At the ML-r²SCAN with HSE06's shift level, glassy SiTiOxNy (Si:Ti = 91:9, O:N = 48:52) (remark: a learned potential made the glass; this method failed a lab check) shows a n at 633 nm of 1.878.
At the ML-r²SCAN with HSE06's shift level, glassy Al₀.₃₆Pb₀.₃₃In₀.₁₆Zr₀.₁₅O₁.₄₁ (remark: a learned potential made the glass; this method failed a lab check) shows a n at 633 nm of 2.074.
At the ML-r²SCAN with HSE06's shift level, glassy Al₀.₅₁La₀.₁₉Na₀.₁₇Ga₀.₁₃O₁.₃₃ (remark: a learned potential made the glass; this method failed a lab check) shows a n at 633 nm of 1.744.
At the ML-r²SCAN with HSE06's shift level, glassy Si₀.₄₈Y₀.₂₇Hf₀.₂₅O₁.₈₆₅ (remark: a learned potential made the glass; this method failed a lab check) shows a n at 633 nm of 1.775.
At the ML-r²SCAN with HSE06's shift level, glassy Si₀.₇₅Sn₀.₁₇P₀.₀₈O₂.₀₄ (remark: a learned potential made the glass; this method failed a lab check) shows a n at 633 nm of 1.551.
At the ML-r²SCAN with HSE06's shift level, glassy Te₀.₆₈Ge₀.₃₂O₂ (remark: a learned potential made the glass; this method failed a lab check) shows a n at 633 nm of 2.043.
According to ML-r²SCAN with HSE06's shift, amorphous Bi53Al47 oxynitride with 51% N (remark: a learned potential made the glass; this method failed a lab check) has a n at 633 nm of 2.414.
According to ML-r²SCAN with HSE06's shift, glassy La₀.₇₂Al₀.₂₁Te₀.₀₇O₁.₅₃₅ (remark: a learned potential made the glass; this method failed a lab check) has a n at 633 nm of 2.016.
At the ML-r²SCAN with HSE06's shift level, glassy GaMgNbOxNy (Ga:Mg:Nb = 84:9:7, O:N = 94:6) (remark: a learned potential made the glass; this method failed a lab check) shows a n at 633 nm of 1.926.
At the ML-r²SCAN with HSE06's shift level, glassy SiWOxNy (Si:W = 87:13, O:N = 32:68) (remark: a learned potential made the glass; this method failed a lab check) shows a n at 633 nm of 2.007.
At the ML-r²SCAN with HSE06's shift level, amorphous Co64Na36 oxide (remark: a learned potential made the glass; this method failed a lab check) shows a n at 633 nm of 1.911.
According to ML-r²SCAN with HSE06's shift, amorphous Ta38Hf33La29 oxide (remark: a learned potential made the glass; this method failed a lab check) has a n at 633 nm of 2.079.
At the ML-r²SCAN with HSE06's shift level, glassy Si₀.₈₂C₀.₁₈ (mass density 2.298 g cm⁻³) (remark: a learned potential made the glass; this method failed a lab check) shows a n at 633 nm of 3.89.
According to ML-r²SCAN with HSE06's shift, glassy Si₀.₆₄Hf₀.₃₆O₂ (remark: a learned potential made the glass; this method failed a lab check) has a n at 633 nm of 1.665.
According to ML-r²SCAN with HSE06's shift, amorphous Co72Zr28 oxide (remark: a learned potential made the glass; this method failed a lab check) has a n at 633 nm of 2.105.
At the ML-r²SCAN with HSE06's shift level, glassy Al₀.₅₇Hf₀.₂₈Y₀.₁₅O₁.₆₄ (remark: a learned potential made the glass; this method failed a lab check) shows a n at 633 nm of 1.857.
At the ML-r²SCAN with HSE06's shift level, amorphous Nb56Si44 oxynitride with 12% N (remark: a learned potential made the glass; this method failed a lab check) shows a n at 633 nm of 1.953.
At the ML-r²SCAN with HSE06's shift level, glassy In₀.₇₉Zn₀.₁₁Sn₀.₁O₁.₅ (remark: a learned potential made the glass; this method failed a lab check) shows a n at 633 nm of 2.149.
According to ML-r²SCAN with HSE06's shift, glassy Hf₀.₇₂Lu₀.₁₉Ti₀.₀₉O₁.₉₀₅ (remark: a learned potential made the glass; this method failed a lab check) has a n at 633 nm of 2.090.
According to ML-r²SCAN with HSE06's shift, amorphous Si76Ni16Mo8 oxide (remark: a learned potential made the glass; this method failed a lab check) has a n at 633 nm of 1.574.
At the ML-r²SCAN with HSE06's shift level, amorphous Ta55Pb32Bi13 oxide (remark: a learned potential made the glass; this method failed a lab check) shows a n at 633 nm of 2.193.
According to ML-r²SCAN with HSE06's shift, glassy N₁₀O₄Si₈₆ (mass density 2.475 g cm⁻³) (remark: a learned potential made the glass; this method failed a lab check) has a n at 633 nm of 4.01.
At the ML-r²SCAN with HSE06's shift level, amorphous Ta37Si35Ba28 oxynitride with 16% N (remark: a learned potential made the glass; this method failed a lab check) shows a n at 633 nm of 1.886.
According to ML-r²SCAN with HSE06's shift, glassy Hf₀.₇₉La₀.₁₄Si₀.₀₇O₁.₉₃ (remark: a learned potential made the glass; this method failed a lab check) has a n at 633 nm of 2.042.
According to ML-r²SCAN with HSE06's shift, amorphous Si62Ni20La18 oxynitride with 42% N (remark: a learned potential made the glass; this method failed a lab check) has a n at 633 nm of 1.928.
At the ML-r²SCAN with HSE06's shift level, glassy Sn₀.₄₄In₀.₃₉Si₀.₁₇O₁.₈₀₅ (remark: a learned potential made the glass; this method failed a lab check) shows a n at 633 nm of 1.982.
According to ML-r²SCAN with HSE06's shift, glassy Ti₀.₃₈La₀.₃₂Sn₀.₃O₁.₈₄ (remark: a learned potential made the glass; this method failed a lab check) has a n at 633 nm of 2.128.
At the ML-r²SCAN with HSE06's shift level, amorphous Zr46Co22Si21Hf11 oxide (remark: a learned potential made the glass; this method failed a lab check) shows a n at 633 nm of 1.999.
At the ML-r²SCAN with HSE06's shift level, glassy Al₀.₃₆Zn₀.₃₂In₀.₂₁Si₀.₁₁O₁.₃₉₅ (remark: a learned potential made the glass; this method failed a lab check) shows a n at 633 nm of 1.821.
According to ML-r²SCAN with HSE06's shift, amorphous Si66Y15Ge13B6 oxide (remark: a learned potential made the glass; this method failed a lab check) has a n at 633 nm of 1.568.
At the ML-r²SCAN with HSE06's shift level, glassy Sn₀.₅₄Ga₀.₂₄Al₀.₂₂O₁.₇₇ (remark: a learned potential made the glass; this method failed a lab check) shows a n at 633 nm of 1.963.
At the ML-r²SCAN with HSE06's shift level, glassy Hf₀.₅₇Al₀.₃₇Y₀.₀₆O₁.₇₈₅ (remark: a learned potential made the glass; this method failed a lab check) shows a n at 633 nm of 1.962.